# Learned estimates of DFT results for known or invented materials

formula & space group & case & theory & remark & result \\
\hline
monoclinic AlCrSe₃ & #11 & V_Al & ML-DD-RSH-CAM & further charges may be stable & ε(0/−1) − E_v 0.56 eV \\
trigonal K₂Zn₂PdO₄ & #162 & - & ML-r2SCAN+rVV10 & - & formation energy -1.35 eV/atom \\
LaScO₃/SrZr₀.₅Sn₀.₅O₃, (001) orientation, at the in-plane lattice constant of CaZr₀.₅Ge₀.₅O₃ & - & - & an ML model of a dielectric-dependent hybrid with spin–orbit coupling & this method failed a lab check & CBO (SrZr₀.₅Sn₀.₅O₃ relative to LaScO₃) -0.02 eV \\
rhombohedral HgIn₄As₄Se & #160 & Hᵢ & an ML model of the study of a defect (r2SCAN+rVV10, against HSE06's band edges) & further charges may be stable & defect formation energy at mid-gap under the most favorable growth conditions 1.03 eV \\
rhombohedral Sm₂SiPRhO₉ & #148 & - & ML-r2SCAN & - & modulus of rigidity (G) 87 GPa \\
triclinic VTe₄O₁₂ & #1 & (010) slab & ML-r2SCAN & - & ionisation energy 6.79 eV \\
non-crystalline P₁₅Se₈₅ & - & - & ML-r2SCAN & a learned potential made the glass & static k value 9.4 \\
orthorhombic Y₄Zr₃C₉ & #47 & - & ML-r2SCAN+rVV10 & - & B_0 150 GPa \\